Estimates for ideal, clean interfaces

We ran ML-predicted r²SCAN+rVV10 on X1-La2SiO5(100) on orthorhombic Sr2SnS4(010) and found that its interfacial work of separation is 0.9 J/m^2.
We ran ML-predicted r²SCAN+rVV10 on C15 NdMg2(110) on orthorhombic IrSi(010) and found that its interfacial work of separation is 3.3 J/m^2.
When MAX-phase Ti2AlN(0001) on tetragonal Ta2Si(211) is calculated with ML-predicted r²SCAN+rVV10, the interfacial work of separation is 5 J/m^2.
We ran ML-predicted r²SCAN+rVV10 on cubic CoSi2(111) on cubic TmAu(111) and found that its interfacial work of separation is 2.9 J/m^2.
We ran ML-predicted r²SCAN+rVV10 on Pm-3m LaPd3(100) on P4/nmm TaMoN(001) and found that its interfacial work of separation is 2.2 J/m^2.
When cubic CsAu(110) on tetragonal BaWO4(101) is calculated with ML-predicted r²SCAN+rVV10, the interfacial work of separation is 0.7 J/m^2.
When P42/mnm IrO2(110) on R-3m Ti8C5(01-12) is calculated with ML-predicted r²SCAN+rVV10, the interfacial work of separation is 5.2 J/m^2.